ML-r²SCAN+rVV10 predicts that Zn₁₁Se₈₉ glass (remark: a learned potential made the glass) has a Young's modulus (Y) of 14.8 GPa.

ML-r²SCAN+rVV10 gives amorphous Hf58Re26B16 oxynitride with 46% N (remark: a learned potential made the glass) a Young's modulus (Y) of 140 GPa.

ML-r²SCAN+rVV10 predicts that Si₀.₈₃B₀.₁₇O₁.₄₄₁N₀.₃₁₆ glass (remark: a learned potential made the glass) has a Young's modulus (Y) of 80 GPa.

ML-r²SCAN+rVV10 predicts that 70.3SnO₂-21.6MgO-8.1Al₂O₃ glass (mol%) (remark: a learned potential made the glass) has a Young's modulus (Y) of 134 GPa.

ML-r²SCAN+rVV10 predicts that amorphous Ge59As15Se26 (remark: a learned potential made the glass) has a Young's modulus (Y) of 48.5 GPa.

ML-r²SCAN+rVV10 gives 57.5TeO₂-15.6Bi₂O₃-9.4La₂O₃-17.5WO₃ glass (mol%) (remark: a learned potential made the glass) a Young's modulus (Y) of 44.1 GPa.

ML-r²SCAN+rVV10 predicts that Y₀.₅₁Sn₀.₃₂Ta₀.₁₇O₀.₉₁₅N₀.₆₁ glass (remark: a learned potential made the glass) has a Young's modulus (Y) of 114 GPa.

ML-r²SCAN+rVV10 gives 67.5HfO₂-32.5Al₂O₃ glass (mol%) (remark: a learned potential made the glass) a Young's modulus (Y) of 156 GPa.

ML-r²SCAN+rVV10 gives amorphous H88La12 oxide (remark: a learned potential made the glass) a Young's modulus (Y) of 60 GPa.

ML-r²SCAN+rVV10 predicts that amorphous Mg83Ag17 oxide (remark: a learned potential made the glass) has a Young's modulus (Y) of 111 GPa.

ML-r²SCAN+rVV10 gives Ge₄₈Sn₂₀Se₃₂ glass (remark: a learned potential made the glass) a Young's modulus (Y) of 44.5 GPa.

ML-r²SCAN+rVV10 gives Ge₃₈Te₅₁Se₁₁ glass (remark: a learned potential made the glass) a Young's modulus (Y) of 23.4 GPa.

ML-r²SCAN+rVV10 predicts that 83.6ZnO-5.8Ga₂O₃-10.6ZrO₂ glass (mol%) (remark: a learned potential made the glass) has a Young's modulus (Y) of 95 GPa.

ML-r²SCAN+rVV10 predicts that amorphous Ge27S25Se35Te13 (remark: a learned potential made the glass) has a Young's modulus (Y) of 14.9 GPa.

ML-r²SCAN+rVV10 predicts that B₇₈N₂₂ glass (density 2.414 g/cm³) (remark: a learned potential made the glass) has a Young's modulus (Y) of 316 GPa.

ML-r²SCAN+rVV10 predicts that 48.1Nb₂O₅-51.9BaO glass (mol%) (remark: a learned potential made the glass) has a Young's modulus (Y) of 51.9 GPa.

ML-r²SCAN+rVV10 gives Si₇Ge₅₇Sn₃₆ glass (remark: a learned potential made the glass) a Young's modulus (Y) of 64 GPa.

ML-r²SCAN+rVV10 gives 70.9B₂O₃-29.1SnO₂ glass (mol%) (remark: a learned potential made the glass) a Young's modulus (Y) of 41.4 GPa.

ML-r²SCAN+rVV10 predicts that Si₀.₆₉Y₀.₂₄Al₀.₀₇O₀.₃₈N₀.₉₇₇ glass (remark: a learned potential made the glass) has a Young's modulus (Y) of 170 GPa.

ML-r²SCAN+rVV10 predicts that 63.9Al₂O₃-21.3GeO₂-14.8WO₃ glass (mol%) (remark: a learned potential made the glass) has a Young's modulus (Y) of 130 GPa.

ML-r²SCAN+rVV10 gives Si₆₇Te₃₃ glass (remark: a learned potential made the glass) a Young's modulus (Y) of 46.6 GPa.

ML-r²SCAN+rVV10 gives P₃₀Ge₇Se₃₈S₂₅ glass (remark: a learned potential made the glass) a Young's modulus (Y) of 14.8 GPa.

ML-r²SCAN+rVV10 gives 61Y₂O₃-39Ta₂O₅ glass (mol%) (remark: a learned potential made the glass) a Young's modulus (Y) of 110 GPa.

ML-r²SCAN+rVV10 predicts that 74.2HfO₂-25.8Y₂O₃ glass (mol%) (remark: a learned potential made the glass) has a Young's modulus (Y) of 134 GPa.

ML-r²SCAN+rVV10 predicts that amorphous Ge23Sb31Se46 (remark: a learned potential made the glass) has a Young's modulus (Y) of 25.0 GPa.

ML-r²SCAN+rVV10 predicts that amorphous Si70Sb30 oxide (remark: a learned potential made the glass) has a Young's modulus (Y) of 61 GPa.

ML-r²SCAN+rVV10 predicts that GeO₁.₄₀₅N₀.₃₉₆ glass (remark: a learned potential made the glass) has a Young's modulus (Y) of 66 GPa.

ML-r²SCAN+rVV10 predicts that amorphous In63Zn26Ga11 oxide (remark: a learned potential made the glass) has a Young's modulus (Y) of 106 GPa.

ML-r²SCAN+rVV10 predicts that amorphous La91Mo9 oxide (remark: a learned potential made the glass) has a Young's modulus (Y) of 76 GPa.

ML-r2SCAN predicts that Ni₅₀B₃₄H₁₀W₆ glass (remark: a learned potential made the glass; the modulus is about 15% above a fully relaxed glass's) has a Young's modulus (Y) of 171 GPa.

ML-r²SCAN+rVV10 gives amorphous Ti73H27 oxide (remark: a learned potential made the glass) a Young's modulus (Y) of 110 GPa.

ML-r²SCAN+rVV10 predicts that 79.1ZnO-7Ga₂O₃-7.5MgO-6.4WO₃ glass (mol%) (remark: a learned potential made the glass) has a Young's modulus (Y) of 91 GPa.